ML-DFT (r2SCAN) gives Bi7SbP8 (R-3m) (remark: without LO-TO splitting) a top zone-centre optical mode of 283 cm^-1.
ML-r2SCAN+rVV10 gives Ca2ZrO4 (Pbam) (remark: without LO-TO splitting) a top zone-centre optical mode of 655 cm^-1.
ML-r2SCAN+rVV10 gives ordered Mg0.2Zn0.8S (P4/m) (remark: without LO-TO splitting) a top zone-centre optical mode of 387 cm^-1.
ML-hybrid DFT (HSE06) predicts that Ca3Ti2O7 (I4/mmm) (remark: without LO-TO splitting) has a top zone-centre optical mode of 762 cm^-1.
ML-DFT (r2SCAN) gives KBaF3 (Pm-3m) (remark: without LO-TO splitting) a top zone-centre optical mode of 280 cm^-1.
ML-DFT (r2SCAN) predicts that Y2IrAlH12 (R3m) (remark: without LO-TO splitting) has a top zone-centre optical mode of 2092 cm^-1.
ML-DFT (r2SCAN) predicts that K2ZnGeSe4 (I-42m) (remark: without LO-TO splitting) has a top zone-centre optical mode of 285 cm^-1.
ML-DFT (r2SCAN) predicts that Sr2YW2O8(AsO4) (I41/a) (remark: without LO-TO splitting) has a top zone-centre optical mode of 929 cm^-1.
ML-DFT (r2SCAN) predicts that Li2RhSn (F-43m) (remark: without LO-TO splitting) has a top zone-centre optical mode of 393 cm^-1.
ML-r2SCAN+U predicts that Ni6Sb2AsPO16 (C2/m) (remark: without LO-TO splitting) has a top zone-centre optical mode of 917 cm^-1.
ML-DFT (r2SCAN) gives Sr3Ga2MoO9 (P-3m1) (remark: without LO-TO splitting) a top zone-centre optical mode of 850 cm^-1.
ML-DFT (r2SCAN) gives zinc-blende CaTe (remark: without LO-TO splitting) a top zone-centre optical mode of 185 cm^-1.